These calculated values have been blurred a little, so none is exact.

With exchange and correlation described by approximate r²SCAN+rVV10, the rigid work of separation for the 1L-SnS/WSi₂ (110) interface is about 1.43 J/m².
In the case of the 1L-MoSe₂/TaN (100) interface, the rigid work of separation from approximate r²SCAN+rVV10 is 0.90 J/m².
For the rigid work of separation for the 1L-α-In₂Se₃ (octahedral In down)/Ta (110) interface (remark: the sheet didn't stay whole), the approximate r²SCAN+rVV10 value is 5.91 J/m².
Modelling CdTa on amorphous ZrO2 (remark: a learned potential made the glass) with approximate r2SCAN meta-GGA, one finds that the unrelaxed work of adhesion is about 1.26 J/m².
With approximate r²SCAN+rVV10, the rigid work of separation for the 1L-PtS₂/Cr (110) interface is about 2.6 J/m².
The approximate r²SCAN+rVV10 value of the rigid work of separation for the 1L-WSSe (S side down)/TiC (100) interface is about 0.3 J/m².
As for the 1L-SnSe₂/TiSe₂ interface, the rigid work of separation with approximate r²SCAN+rVV10 comes out at 0.39 J/m².
Next is the NiPb/a-SiO₂ interface (remark: a learned potential made the glass), where approximate r2SCAN meta-GGA puts the unrelaxed work of adhesion at 0.4 J/m².
Question: For the crystalline NbZrN₂/a-HfSiO₄ interface, interfacial oxygen 7 nm⁻² (remark: a learned potential made the glass), what is the unrelaxed work of adhesion in approximate r2SCAN meta-GGA? Answer: 2.85 J/m².
Based on approximate r2SCAN meta-GGA, the unrelaxed work of adhesion for the crystalline Ir₃Al/a-HfSiO₄ interface, interfacial oxygen 7 nm⁻² (remark: a learned potential made the glass) is estimated at about 2.8 J/m².
What does approximate r²SCAN+rVV10 give for the rigid work of separation of the 1L-BiOI/Mg (0001) interface? 0.64 J/m².
Checked the approximate r²SCAN+rVV10 rigid work of separation for monolayer ZrSe3 on Td-WTe2 and got 0.03 J/m².
Here the unrelaxed work of adhesion for the crystalline TaWC₂/a-HfO₂ interface (remark: a learned potential made the glass) is given by approximate r2SCAN meta-GGA as 1.54 J/m².
Applied to the 1L-phosphorene/Ta (111) interface (remark: the sheet didn't stay whole), approximate r²SCAN+rVV10 gives the rigid work of separation as 6.00 J/m².
The approximate r²SCAN+rVV10 value of the rigid work of separation for the 1L-SnS/Ti (101̄1) interface (remark: the sheet didn't stay whole) is about 5.28 J/m².
When the 1L-ZrSe₂/TaN (110) interface is treated with approximate r²SCAN+rVV10, the rigid work of separation is 1.6 J/m².
The entry for the 1L-h-BN/Pt (111) interface records the approximate r²SCAN+rVV10 rigid work of separation as about 0.3 J/m².
